Machine-learning estimates for real and hypothetical materials (not calculations):

When CoPdBa4 [R-3m, rhombohedral] is calculated with ML-r²SCAN, the estimated Eg is 0.0 eV. We ran ML-r²SCAN on Sr2CaPuO6 [P21/c] and found that its CBM effective mass is 27 mₑ. When a V_As center in RbNa2As [Fm-3m, cubic] (under the most favorable growth conditions for the defect) is calculated with ML-r2SCAN+rVV10 with HSE06 band edges (remark: further charges may be stable), the formation energy for EF in the middle of the band gap is 0.6 eV. We ran ML-r²SCAN on Ba6Y2W3O18 [R-3m, rhombohedral] and found that its heat of formation is -3.1 eV per atom. We ran ML-HSE on a (010)-oriented surface of Gd(NH2SO3)3·2H2O [P-1, triclinic] (from the bulk band edges) and found that its E_vac − E_VBM is 8.4 eV. When the Ga0.0625In0.9375P–AlSb0.4375As0.5625 heterointerface, coherently strained to (001)-oriented InP is calculated with ML-HSE06 + SOC (remark: this method failed a lab check), the valence-band offset (first layer minus the second layer) is -0.4 eV. When the (211) surface of K3Y3Sb4 [I-43d] (from the bulk band edges) is calculated with ML-r²SCAN, the E_vac − E_VBM is 3.3 eV. We ran ML-r²SCAN on ScRe3N6 [P6322, hexagonal] and found that its elastic shear modulus is 134 GPa. When the Al0.75In0.25N–Al0.875In0.125N heterointerface, coherently strained to (0001)-oriented Al0.1875Ga0.8125N is calculated with ML-HSE06 + SOC (remark: this method failed a lab check), the valence-band offset (first layer minus the second layer) is 0.3 eV. When the (001) surface of KAsO3 [P212121] (from the bulk band edges) is calculated with ML-HSE, the E_vac − E_VBM is 7.9 eV. We ran ML-r2SCAN+rVV10 on TiAl(101) on GeO2(101) (rutile structure) (remark: this method failed a lab check) and found that its W_sep is 3.6 J/m2. When LiVSnO4 [P4122] (at 300 K) is calculated with ML-r2SCAN+U, the κ_lat without phonon-isotope scattering is 12 W/(m·K). When a V_In^× center in Tm5InGa2 [I4/mcm, tetragonal] (In-rich conditions) is calculated with ML-r²SCAN, the E_form is 3.2 eV. We ran ML-r²SCAN on the interface between Pd3P and O-terminated diamond(110) and found that its specific interfacial energy is 1.7 J/m2. When NiMoO3 [P-1] is calculated with ML-r2SCAN and HSE06, the clamped-ion dielectric permittivity ε(∞) is 6.9. We ran an ML model of a dielectric-dependent hybrid + SOC on AgSbO3/LaSc0.75Lu0.25O3 on KTaO3(001) (remark: this method failed a lab check) and found that its valence-band offset (first layer minus the second layer) is 0.3 eV.